Compound	Space group	Functional	Predicted smallest direct band-gap energy E_g,dir [eV]
Ag2SrPuF8	I-4m2	ML-r2SCAN	0.65
triclinic Ba2Ta4Ti2SnN12	#1	ML-r2SCAN	1.82
monoclinic thallium iron chloride Tl2Fe2Cl7	#8	ML-r²SCAN+U+rVV10	1.68
triclinic gallium silver ruthenium fluoride GaAg7Ru2F20	#1	ML-r2SCAN	0.37
orthorhombic strontium chloride SrCl2	#60	ML-HSE06	6.95
monoclinic Na2ZnGeTe4	#15	ML-HSE06	1.11
trigonal francium mercury manganese chloride Fr3Hg2MnCl9	#164	ML-HSE06	1.81
orthorhombic cesium potassium platinum phosphide CsKPtP2	#63	ML-HSE06	1.43
orthorhombic cesium lithium lead oxide Cs2Li14Pb3O14	#71	ML-HSE06	3.46
monoclinic Li2FeN2O7	#4	ML-r²SCAN+U	2.36
orthorhombic Ba6In2Te2Br5F9	#43	ML-r²SCAN+rVV10	2.33
C19H16Br4O	P321	ML-HSE06	3.92
TlSCl	Pbca	ML-HSE06+D3	2.75
monoclinic strontium ruthenium iron oxide Sr8RuFe2O14	#5	ML-HSE06	1.15
triclinic Sc3Ga3Ag2As4Se4	#1	ML-HSE06+D3	1.55
CuPdF4	C2/m	ML-HSE06	3.28
orthorhombic potassium silver uranium selenide KAgUSe3	#63	ML-r²SCAN+rVV10	0.64
tetragonal TlOAt	#129	ML-HSE06	0.88
cubic potassium protactinium oxide KPaO3	#221	ML-r²SCANh	4.99
Cu4PbO8	C2/m	ML-r²SCAN+U	0.65
cubic manganese hafnium fluoride MnHfF6	#225	ML-GW (G0W0 from r²SCAN)	7.97
Bi2MnV2O8(OH)	P21/m	ML-r²SCAN+U	1.51
orthorhombic Rb2CdOF2	#71	ML-HSE06	3.10
Rb9Sr5U6Sn3Te19Se4	C2/m	ML-HSE06	0.91
tetragonal Be2SiSe4	#121	ML-r2SCAN	2.82
rhombohedral strontium cerium lead oxide Sr2CePbO6	#148	ML-r2SCAN	2.61
trigonal Zr2N2Se	#164	ML-r2SCAN	1.83
trigonal Mn4Tl6CdGeCl18	#162	ML-r²SCAN+U+rVV10	3.29
AlFe3Mo2O9	Pm	ML-r²SCAN+U+rVV10	1.19
orthorhombic cobalt thorium oxide CoThO3	#62	ML-r²SCAN+U+rVV10	3.14
triclinic B10H26C14O3F8	#2	ML-r²SCAN+rVV10	4.10
triclinic Sr3HgTe4S3	#1	ML-r2SCAN	0.88